Y5Ni4Si10 (#127) was studied in ML-GGA-PBEsol, where its phonon-limited resistivity at 300 K equals 51 μΩ cm. Within ML-r²SCAN, amorphous HfSiO4 with a ZrMo metal gate (remark: a learned potential made the glass) is found to have a unrelaxed work of separation of 2.43 J/m². Y2ClO2F (#38) was studied in ML-r2SCAN+rVV10, where its bulk modulus equals 102 GPa. Within ML-r²SCAN, the neutral point defect V(P) in Ca2P2O7 (#12) (phosphorus chemical potential at its upper limit) is found to have a defect formation energy of 12.51 eV.